Estimates, from a fitted model

Each compound, then its ML-estimated fundamental gap [eV]
O7 Pt2 Sm2 (Fd-3m, no. 227) = 1.84
Ge0.2Pb0.9Se0.8O0.1 = 0.61
AlTe4InCo (I-4) = 1.23
Mg1 Mn1 Ru2 S6 Te1 = 0.83
Al1 Si1 = 0.79
Cs1.94Cd3Ag0.06Se4 = 2.57
ordered SnTe0.5Se0.5 = 0.42
Cu1.58Zn0.42O = 1.94